Surrogate-model predictions for real and hypothetical materials (not first-principles results).

Crystal & Space group & System & Theory & Remark & Result \\
\hline
(001)-oriented orthorhombic O5 Ti1 W1 surface & Pnma, no. 62 & from the bulk band edges & ML-hybrid DFT (HSE06) & - & ionisation energy 9.5 eV \\
BeTa–zirconia interface & - & - & ML-DFT (r2SCAN) & a learned potential made the glass; this method failed a lab check & effective work function (EWF) 3.9 eV \\
hexagonal Al2 In3 La1 O9 & P6$_{3}$cm, no. 185 & - & ML-DFT (r2SCAN) & - & B$_{0}$ 171 GPa \\
monoclinic Al5 Ba2 Na1 O10 & P2$_{1}$/m, no. 11 & - & ML-hybrid DFT (HSE06) & - & high-frequency dielectric constant 2.8 \\
(101)-oriented tetragonal Ru1 Ta2 surface & I4/mmm, no. 139 & - & ML-DFT (r2SCAN) & - & E$_{vac}$ − E$_{F}$ 3.8 eV \\
triclinic F13 Ge2 Sc2 Se1 & P$\bar{1}$, no. 2 & - & ML-r²SCAN+rVV10 & - & CBM effective mass 10 mₑ \\
orthorhombic Ba1 Na2 Sn1 Te4 & Pna2$_{1}$, no. 33 & - & ML-r²SCAN+rVV10 & - & ΔE$_{f}$ -1.0 eV/atom \\
(01$\bar{1}$1)-oriented trigonal As1 In1 Mo2 P1 Ta1 surface & P3m1, no. 156 & - & ML-DFT (r2SCAN) & - & E$_{vac}$ − E$_{F}$ 4.3 eV \\
Sr2Mn3As2O2 & P4/mmm & at 300 K & ML-DFT (r2SCAN) & - & phonon thermal conductivity of the isotopically pure crystal 5 W/(m·K) \\
a-Ni$_{46}$Fe$_{22}$P$_{32}$ & - & - & ML-DFT (r2SCAN) & a learned potential made the glass & density ρ 7.2 g/cm³ \\
rhombohedral La1 O4 Ra2 Sb1 & R$\bar{3}$m, no. 166 & - & ML-DFT (r2SCAN) & - & high-frequency dielectric constant 5.7 \\
monoclinic LaNbO$_{4}$ (lanthanum niobate) & P2/c, no. 13 & Nb_La + La_Nb antisite pair, charge: 0 & ML-DFT (r2SCAN) & - & formation energy of a close antisite pair 3.8 eV \\